1. KErTe2(10-14) on top of La3TaO7(100): ML-r²SCAN+rVV10 with HSE06 band edges (remark: 4f levels left out) ΔEv (KErTe2 relative to La3TaO7) 2.38 eV
2. Co3C2Mg6 in P-3m1, (10-12) surface: ML-RPBE DFT (RPBE) adsorption energy for O* -1.74 eV
3. trigonal WNiPt4 in P3m1, No. 156: ML-r²SCAN B0 272 GPa
4. monoclinic Y2W4O15 in P21/c, No. 14: ML-r²SCAN effective mass (holes) 14.9 mₑ